# Values estimated by a neural network for real and hypothetical materials (not first-principles results)

Crystal & Space group & Functional & States at the Fermi level [per eV per atom] \\
\hline
IrLa3Sr & P2_1 & ML-r2SCAN & 0.99 \\
CuGa4Sc5 & P4/mmm & ML-r2SCAN & 0.544 \\
Al2Au10Sc & Fmmm & ML-r2SCAN & 0.323 \\
Au8Ga2Zn3 & Cmmm & ML-r2SCAN & 0.305 \\
Pd3TaTi4 & P4/mmm & ML-r2SCAN & 0.91 \\
Au2La2Zn & P4/mbm & ML-r2SCAN & 0.80 \\
CaRh4SrY8Zn & P-4m2 & ML-r2SCAN & 0.697 \\
Ga12La2Ni7 & P-6 & ML-r2SCAN & 0.318 \\